formula, symmetry, system, method, frequency below which heat is carried (50%) [cm-1]
YErTe3, P21212, at 300 K, ML-r2SCAN+rVV10, 31.0
Ba2MgBi2, No. 36, evaluated at temperature T = 300 K, ML-r2SCAN+rVV10, 28.7